KNaMnH9 (P21/m, No. 11) by ML-HSE06 hybrid DFT -> predicted band gap 5.37 eV
Pt (platinum), dilute Sr solute by ML-r2SCAN meta-GGA -> heat of solution from its element -0.43 eV
a-Te0.48Sb0.36In0.16 by ML-r²SCAN with HSE06's shift (remark: a learned potential made the glass; this method failed a lab check) -> predicted Tauc gap 0.47 eV
Ra2Ca2As2O (I4/mmm, No. 139) by ML-HSE06 with spin-orbit coupling -> predicted band gap 1.08 eV
Ba2PbF8 (Cm) by ML-r2SCAN meta-GGA -> mean electron effective mass 1.18 m_e
KScSiC2O8 (I-42d), C migration by the vacancy mechanism, charge: 2, path: the easiest by ML-HSE06 on a learned potential's paths -> migration barrier 1.67 eV
AgMgRhF6 (P-31c, No. 163) by ML-r2SCAN meta-GGA -> electronic permittivity 2.77
film of monoclinic lanthanum disilicate (001) on tetragonal bismuth oxyfluoride (001) by ML-r²SCAN+rVV10 with HSE06 band edges -> valence offset (film less substrate) 0.00 eV